{"compound": "CaBi2O4", "space_group": "C2/c", "system": "hydrogen at an interstitial site (H_i), at the allowed chemical potentials that minimize its formation energy", "method": "ML-r2SCAN with HSE06 band edges", "remark": "further charges may be stable", "formation energy for EF in the middle of the band gap [eV]": 0.1}
{"compound": "La2O2Se", "space_group": "P-3m1", "system": "substitutional fluorine impurity at the oxygen site (FO), at the allowed chemical potentials that minimize its formation energy", "method": "ML-r2SCAN with HSE06 band edges", "remark": "further charges may be stable", "formation energy for EF in the middle of the band gap [eV]": -0.9}
{"compound": "Ca12SiAs3SeBr17", "space_group": "P-1", "system": "manganese at an interstitial site (Mn_i)", "method": "an ML model of the study of a defect (r2SCAN+rVV10, against HSE06's band edges)", "remark": "further charges may be stable", "defect formation energy at mid-gap under the most favorable growth conditions [eV]": 1.3}
{"compound": "InMo2SbO9", "space_group": "C2/c", "system": "N on O's site, in the growth that favours it most", "method": "ML-r2SCAN with HSE06 band edges", "remark": "further charges may be stable", "formation energy for EF in the middle of the band gap [eV]": 2.8}
{"compound": "SrSeO3", "space_group": "P21/m", "system": "substitutional fluorine impurity at the oxygen site (FO), at the allowed chemical potentials that minimize its formation energy", "method": "ML-r2SCAN with HSE06 band edges", "remark": "further charges may be stable", "formation energy for EF in the middle of the band gap [eV]": 1.5}
{"compound": "Ba2ScTaO6", "space_group": "Fm-3m", "system": "Ba on Sc's site, in the growth that favours it most", "method": "ML-r2SCAN with HSE06 band edges", "remark": "further charges may be stable", "formation energy for EF in the middle of the band gap [eV]": 3.2}
{"compound": "AgCuCdGeSe4", "space_group": "I-4", "system": "substitutional indium impurity at the cadmium site (InCd), at the allowed chemical potentials that minimize its formation energy", "method": "ML-r2SCAN+rVV10 with HSE06 band edges", "remark": "further charges may be stable", "formation energy for EF in the middle of the band gap [eV]": 0.2}
{"compound": "Sr3Ga2O6", "space_group": "I4/mmm", "system": "hydrogen at an interstitial site (H_i)", "method": "an ML model of the study of a defect (r2SCAN, against HSE06's band edges)", "remark": "further charges may be stable", "defect formation energy at mid-gap under the most favorable growth conditions [eV]": 0.5}